Surrogate-model predictions

surrogate HSE gives the Ba-S pair (Ba_Ga–S_N) in gallium nitride (GaN) a binding energy (positive if they attract) (Ba_Ga(+1) + S_N(+1) → Ba_Ga–S_N(+2)) of -0.06 eV.
ML-HSE gives the S-Li pair (S_As–Li_i) in cubic BAs (space group F-43m) a binding energy (positive if they attract) (S_As(-1) + Li_i(+1) → S_As–Li_i(0)) of 1 eV.